| formula | space group | system | theory | remark | result |
|---|---|---|---|---|---|
| tin-silver-tellurium glass (28 at.% Sn, 20 at.% Ag and 52 at.% Te) | - | - | ML-r²SCAN+rVV10 | a learned potential made the glass | tensile modulus 29.1 GPa |
| Lu2Si2O7 | P41212 | Br on O's site | an ML model of the study of a defect (r²SCAN, against HSE06's band edges) | further charges may be stable | ΔE_f of the defect at midgap under optimal growth conditions for its formation 2.17 eV |
| ScP/O-terminated diamond(111) | - | - | ML-DFT-r2SCAN | - | interfacial energy γ -5.22 J/m2 |
| Fm-3m SnF3(100) on R3m CsGeI3(11-20), fit 2 | - | - | ML-r²SCAN+rVV10 | this method failed a lab check | work of separation W_sep 0.14 J/m2 |